compound & space group & method & result \\
\hline
NaSnBr3 & R3c, #161 & ML-r2SCAN+rVV10 & effective hole mass 1.12 m_e \\
Li$_{2}$TlInCl$_{6}$ & R$\bar{3}$ & ML-r2SCAN+rVV10 & effective hole mass 1.55 m_e \\
CdPt(VO$_{4}$)$_{2}$ & C2/m & ML-DFT (r2SCAN) & effective hole mass 2.19 m_e \\
Li2BeSiSe2S2 & Pc & ML-HSE06 with spin-orbit coupling where it matters, averaged at 300 K, over all directions & direction-averaged hole mass from HSE06 0.85 m_e \\
AuTa$_{16}$Mo$_{7}$O$_{48}$ & P$\bar{1}$ & ML-r2SCAN+U & effective hole mass 7.5 m_e \\
Na$_{2}$CoV$_{2}$O$_{7}$ & P$\bar{4}$2$_{1}$m & ML-r2SCAN+U & effective hole mass 15.7 m_e \\
Ti$_{7}$GaAg$_{8}$Rh$_{7}$S$_{30}$ & Cm & ML-DFT (r2SCAN) & effective hole mass 1.46 m_e \\
LiAgMgCl$_{4}$ & Imma & ML-DFT (r2SCAN) & effective hole mass 2.73 m_e \\